ML-hybrid DFT (HSE06) predicts that amorphous Al63Sr37 oxide (remark: a learned potential made the glass) has an estimated gap with tail states of 4.82 eV.

ML-hybrid DFT (HSE06) predicts that Si–Y–Al–O–N glass (24.5 at.% Si, 8 at.% Y, 4 at.% Al, 56.5 at.% O and 7 at.% N) (remark: a learned potential made the glass) has an estimated gap with tail states of 5.03 eV.

ML-DFT (r2SCAN) predicts that Si–Al–O–N glass (20.5 at.% Si, 19.7 at.% Al, 38.9 at.% O and 21 at.% N) (remark: a learned potential made the glass) has an estimated gap with tail states of 3.49 eV.

ML-r2SCAN+D3 gives GeAsSbTe glass (atomic ratio Ge:As:Sb:Te = 22:5:31:42) (remark: a learned potential made the glass) an estimated gap without tail states of 0.94 eV.

ML-hybrid DFT (HSE06) predicts that SbTeS glass (atomic ratio Sb:Te:S = 9:42:49) (remark: a learned potential made the glass) has an estimated gap without tail states of 1.41 eV.

ML-hybrid DFT (HSE06) predicts that Mg–Sc–Si–Al–O–N glass (16.6 at.% Mg, 12.7 at.% Sc, 10.9 at.% Si, 3.5 at.% Al, 43.3 at.% O and 12.9 at.% N) (remark: a learned potential made the glass) has an estimated gap with tail states of 4.14 eV.

ML-r2SCAN+D3 predicts that amorphous Ga28Te65Se7 (remark: a learned potential made the glass) has an estimated gap without tail states of 1.07 eV.

ML-r2SCAN+D3 predicts that GeSbTe glass (atomic ratio Ge:Sb:Te = 15:11:74) (remark: a learned potential made the glass) has an estimated gap without tail states of 0.90 eV.